# Output of a DFT surrogate for materials that may not exist (not first-principles results)

When Tl₂(TeH)Cl (space group P2₁/m, monoclinic) is calculated with ML-r2SCAN+rVV10 shifted to the HSE06 gap, the α_dir(589 nm) is 3 per μm. We ran ML-r2SCAN+U shifted to the HSE06 gap on CoFeTi(AsO₄)₃ (space group R3c, rhombohedral) and found that its α_dir(589 nm) is 0 per μm. We ran ML-r2SCAN+rVV10 shifted to the HSE06 gap on Li4PoH12Se4S3 (space group C2/m) and found that its α_dir(589 nm) is 0 per μm. We ran ML-r2SCAN+rVV10 shifted to the HSE06 gap on NaTl₂NbSe₄ (space group I4̄2m, tetragonal) and found that its α_dir(589 nm) is 0 per μm. When AgSnPO4 (space group Pbca) is calculated with ML-r2SCAN shifted to the HSE06 gap, the α_dir(589 nm) is 0 per μm. We ran ML-r2SCAN+rVV10 shifted to the HSE06 gap on GaH₈C₁₆Cl₄O₈F₇ (space group P2₁/c, monoclinic) and found that its α_dir(589 nm) is 0 per μm. When Ba₇Ag₁₄CS₇O₄₄ (space group P2₁, monoclinic) is calculated with ML-r2SCAN shifted to the HSE06 gap, the α_dir(589 nm) is 0 per μm. We ran ML-r2SCAN shifted to the HSE06 gap on NiSc₂GeO₆ (space group R3, rhombohedral) and found that its α_dir(589 nm) is 0 per μm. When V2O2(OCs)3 (space group Cm) is calculated with ML-r2SCAN+U+rVV10 shifted to the HSE06 gap, the α_dir(589 nm) is 0 per μm. When CsCaInS3 (space group C2/c) is calculated with ML-r2SCAN shifted to the HSE06 gap, the α_dir(589 nm) is 0 per μm. When LaZrI₂N₂ (space group P1̄, triclinic) is calculated with ML-r2SCAN+rVV10 shifted to the HSE06 gap, the α_dir(589 nm) is 0 per μm. We ran ML-r2SCAN+rVV10 shifted to the HSE06 gap on NpP₂S₆ (space group P4₂/m, tetragonal) and found that its α_dir(589 nm) is 2 per μm. We ran ML-r2SCAN shifted to the HSE06 gap on Al₇O₂F₁₇ (space group Cc, monoclinic) and found that its α_dir(589 nm) is 0 per μm. When Rb₃Mg₂BrCl₆ (space group P4/mmm, tetragonal) is calculated with ML-r2SCAN shifted to the HSE06 gap+SOC, the α_dir(589 nm) is 0 per μm. We ran ML-r2SCAN shifted to the HSE06 gap on YBe3N3 (space group P63/mmc) and found that its α_dir(589 nm) is 0 per μm. We ran ML-r2SCAN shifted to the HSE06 gap on K3V3O6(BO3)2 (space group P-1) and found that its α_dir(589 nm) is 0 per μm.